According to ML-r2SCAN meta-GGA, the (0001) CsTaB2O6 surface (space group R-3) has an ionisation energy of 4.68 eV.
At the ML-r2SCAN+rVV10 level, the (10-14) BaLi4P2 surface (space group R-3m) shows an ionisation energy of 3.17 eV.
According to ML-r2SCAN+rVV10, the (130) surface of CeBe8TlPo2Te8 (space group Imm2) has an ionisation energy of 4.71 eV.
According to ML-r2SCAN meta-GGA, the (012) surface of SrNd2O4 (space group Pnma) (remark: 4f levels left out) has an ionisation energy of 4.74 eV.
At the ML-r2SCAN meta-GGA level, the (110) Cd3Zn4MgSe4S4 surface (space group I4mm) shows an ionisation energy of 6.16 eV.
At the ML-r2SCAN meta-GGA level, the (012) NbGd3O7 surface (space group Pc) shows an ionisation energy of 6.13 eV.
At the ML-r2SCAN meta-GGA level, the (011) Tl2Se2O7 surface (space group P1) shows an ionisation energy of 6.79 eV.
At the ML-r2SCAN meta-GGA level, the (0001) BiBaRb surface (space group P63/mmc) shows an ionisation energy of 2.06 eV.
According to ML-r2SCAN+rVV10, the (001) surface of SnOIH (space group P21/m) has an ionisation energy of 5.58 eV.
According to ML-r2SCAN meta-GGA, the (101) surface of Ba3Sm2O6 (space group I4/mmm) (remark: 4f levels left out) has an ionisation energy of 4.15 eV.
According to ML-r2SCAN meta-GGA, the (12-1) CaRb2P2O7 surface (space group P-1) has an ionisation energy of 5.66 eV.
According to ML-r2SCAN+rVV10, the (100) MoLiSbO5 surface (space group P21/c) has an ionisation energy of 7.22 eV.